| formula | functional | remark | work of separation [J/m²] |
|---|---|---|---|
| TbHg(100)/SmSF(001) interface | ML-r²SCAN+rVV10 | this method failed a lab check | 1.86 |